Learned estimates of DFT results for possibly hypothetical materials (not simulated directly)

[ML-r2SCAN+rVV10] Mg(0001) contact to 1L-α-In2Se3 (tetrahedral In down): rigid work of separation = 1.0 J/m^2
[ML-r2SCAN+rVV10] NiTe2 contact to 1L-MoS2: rigid work of separation = 0.3 J/m^2